Surrogate-model predictions

With ML-estimated HSE06, we obtain for a single Si atom replacing Zr with Ba substituting for Zr as its nearest neighbour in m-ZrO2 (remark: shallow levels aren't counted) a thermodynamic 0/-2 level above the valence band of 1.89 eV.
Calculations on the K interstitial in charge state +1 in Cu2O [Pn-3m] (cuprite) with surrogate r2SCAN yield a migration barrier of 0.27 eV.
Calculations on Mg on the Ga site next to Mn at a Zn site in InGaZnO4 [P2/m] (an ordered alloy) with ML-estimated HSE06 (remark: shallow levels aren't counted) yield a position of the +2/+1 level above the VBM of 0.3 eV.
With ML-predicted HSE06, we obtain for Ga atom at an interstitial site, q = +3 in Si3N4 [P63/m] (β-phase) a kinetic barrier to long-range diffusion of 0.12 eV.
With ML-HSE06, we obtain for the B_Zr-Li_i pair in Hf0.5Zr0.5O2 in hafnia's polar orthorhombic form, with Hf and Zr in alternate (001) planes (remark: shallow levels aren't counted) a E(+1/0) − E_VBM of 0.91 eV.
With estimated HSE06, we obtain for the V_Ga-Be_i pair in β-Ga2O3 (remark: shallow levels aren't counted) a +1/0 level, VBM-referenced of 0.85 eV.
With surrogate HSE06, we obtain for a Co_i interstitial beside Zn substituting for C in 4H-SiC (remark: shallow levels aren't counted) a thermodynamic 0/-1 level above the valence band of 1.87 eV.
Calculations on F substituting for O directly beside a single Li atom replacing Al in α-Al2O3 with estimated HSE06 yield a binding energy evaluated at the valence band's top of 0.12 eV.
With ML-HSE06, we obtain for the C interstitial adjacent to the F_Si substitutional defect in diamond cubic Si (remark: shallow levels aren't counted) a 0/-1 level below the conduction band minimum of 0.25 eV.
Calculations on substitutional S on the O sublattice paired with interstitial F in α-quartz SiO2 with ML-predicted HSE06 yield a charge-conserving binding energy for S_O(+1) + F_i(+1) → S_O–F_i(+2) of 2.76 eV.
Calculations on a nearest-neighbor pair of an O_i interstitial and P replacing a Hf atom in monoclinic HfO2 with ML-estimated HSE06 yield a binding energy (positive if they attract) (P_Hf(+1) + O_i(0) → P_Hf–O_i(+1)) of 0.51 eV.
Calculations on interstitially diffusing Ni [+1] in BAs [F-43m] (zinc-blende) with ML-predicted HSE06 yield a long-range migration barrier of 1.19 eV.
Calculations on the +1 state of the Li interstitial in ZnS (zinc-blende) with surrogate r2SCAN yield a rate-limiting migration barrier of 0.57 eV.
Calculations on F migration by the vacancy mechanism in InGaAs2 [P-4m2] (ordered zinc-blende, on As's site, paired with a vacancy of As, charge +3) with estimated HSE06 yield a rate-limiting migration barrier of 2.26 eV.
Calculations on substitutional molybdenum on the silicon sublattice paired with rhenium in place of one silicon atom in zircon-type ZrSiO4 with estimated HSE06 yield a binding energy of the pair in charge state +1 of 0.47 eV.
With ML-estimated HSE06, we obtain for a complex of Li occupying one In site and substitutional Lu on the In site at nearest-neighbour separation in bixbyite In2O3 [Ia-3] (remark: shallow levels aren't counted) a position of the +1/0 level above the VBM of 0.65 eV.
With estimated HSE06, we obtain for P on Al's site next to Si on Al's site in wurtzite AlN (remark: shallow levels aren't counted) a transition level above valence band (+1/-1) of 4.46 eV.
Calculations on vanadium in an interstitial position paired with a Ge-for-Ga substitution in zinc-blende GaAs with estimated HSE06 hybrid DFT (remark: shallow levels aren't counted) yield a triple donor level (+3/+2) above E_v of 0.05 eV.
Calculations on a Cr atom at an interstitial site beside substitutional W on the Ga sublattice in α-GaN with surrogate HSE06 yield a binding energy for W_Ga(+2) + Cr_i(+1) → W_Ga–Cr_i(+3) of -0.3 eV.
Calculations on a complex of Pd replacing a C atom and interstitial Be in C [Fd-3m] with ML-predicted HSE06 yield a binding energy of the complex formed via Pd_C(+1) + Be_i(+1) → Pd_C–Be_i(+2) of 0.33 eV.